Output of a DFT surrogate for known or invented materials (not first-principles results)

Pb(111)/wurtzite-structured ZnO(10−10) was studied in ML-r2SCAN+rVV10 (remark: this method failed a lab check), where its work of separation equals 0.79 J/m².

A substitutional Al impurity at the S site in gallium(II) sulfide [P-6m2, No. 187] was studied in ML-r2SCAN+rVV10 with HSE06 band edges (remark: further charges may be stable), where its acceptor ionization energy (−/0) equals 0.99 eV.

Within ML-vdW-DF-cx, Hf6BN3 [R3, No. 146] is found to have an estimated energy band gap of 0.00 eV.

Within ML-r2SCAN+rVV10 with HSE06 band edges, LiGa(100)/Ca3SiO(110) (remark: this method failed a lab check) is found to have a barrier height Φ_Bn of 0.72 eV.

Cmcm BaPd(010) on Pnma Sr3GeO(100) was studied in ML-r2SCAN+rVV10 with HSE06 band edges (remark: this method failed a lab check), where its barrier height Φ_Bn equals 0.51 eV.

sodium yttrium sulfide [R-3m, No. 166] was studied in ML-r2SCAN+rVV10, quasi-harmonic to first order, where its average linear CTE at 300 K (r2SCAN) equals 16.8 ppm/°C.

Within ML-r2SCAN+rVV10, Al3SbSe6 [P21/m, No. 11] is found to have a CBM effective mass of 0.70 m_0.

Within ML-r2SCAN+U+rVV10, Cr3O5 [Pm-3m, No. 221] is found to have an enthalpy of formation of -2.08 eV atom⁻¹.

the Al2Zn3Ag(110) surface [Pmc21, No. 26] was studied in an ML model of the study of adsorption in HSE06+D4 (starting from r2SCAN's structures), where its E_ads of CO (HSE06+D4) equals -0.50 eV.

Within ML-r²SCAN, Si as a dilute alloying solute in osmium [P63/mmc, No. 194] is found to have a heat of solution ΔH_sol from the pure element of 0.66 eV.

MoIn6CrTi4 [I4/mmm, No. 139] was studied in ML-r²SCAN, where its G equals 54 GPa.

amorphous Ge15As15Te70 was studied in ML-r2SCAN+rVV10 (remark: a learned potential made the glass), where its formation energy equals 0.09 eV atom⁻¹.